WInO₄ [Cmmm], one indium and one tungsten atom with their lattice sites swapped, charge: 0 | ML-r2SCAN+U | swap energy ΔE_swap for two nearby atoms: 1.2 eV
Fe2Si [Cmcm], Si and Fe on each other's sites, charge: 0 | ML-r²SCAN | swap energy ΔE_swap for two nearby atoms: 1.3 eV
Sn₉Ga₄Na₆Ge₂ [P3̄], one gallium and one tin atom with their lattice sites swapped, charge: 0 | ML-r²SCAN | swap energy ΔE_swap for two nearby atoms: 0.3 eV
La21Hf7Bi11Sb36 [P63/mcm], La and Hf on each other's sites, charge: 0 | ML-r2SCAN+rVV10 | swap energy ΔE_swap for two nearby atoms: 1.5 eV
Y₃LaSe₆ [Ia3̄], one lanthanum and one yttrium atom with their lattice sites swapped, charge: 0 | ML-r²SCAN | swap energy ΔE_swap for two nearby atoms: 0.0 eV
YCuGa2 [Cmcm], Ga and Cu on each other's sites, charge: 0 | ML-r²SCAN | swap energy ΔE_swap for two nearby atoms: 0.4 eV
La₂BaF₈ [C2/m], one barium and one lanthanum atom with their lattice sites swapped, charge: 0 | ML-r²SCAN | swap energy ΔE_swap for two nearby atoms: 1.2 eV
Pd₃C [Pnma], one carbon and one palladium atom with their lattice sites swapped, charge: 0 | ML-r²SCAN | swap energy ΔE_swap for two nearby atoms: 5.5 eV